Q: What does ML-r2SCAN+rVV10 give for the (111̄) surface plane of LiGeVO₅ (space group P2₁/c)?
A: The IP is 7.52 eV.

Task: estimate the ML-DFT-r2SCAN result for the (511̄) surface plane of LaMnN₃ (space group C2/m).
Answer: IP 3.59 eV

Task: estimate the ML-DFT-r2SCAN result for the (100) surface plane of ZnScGaO₄ (space group P2/m).
Answer: IP 6.57 eV

Task: estimate the ML-r2SCAN+rVV10 result for the (001) surface plane of BaCaGeS₄ (space group P2₁/m).
Answer: IP 4.02 eV

Task: estimate the ML-DFT-r2SCAN result for the (110) surface plane of Ra₂AuScO₄ (space group P4/mmm).
Answer: IP 4.84 eV

Task: estimate the ML-r2SCAN+rVV10 result for the (001) surface plane of BaPd₂Se₃ (space group P2₁/m).
Answer: IP 3.32 eV

Task: estimate the ML-r2SCAN+rVV10 result for the (102) surface of HgBe3Te4 (space group I-42m).
Answer: IP 5.47 eV

Task: estimate the ML-DFT-r2SCAN result for the (10-1) surface of MnV2O6 (space group C2/m).
Answer: IP 6.05 eV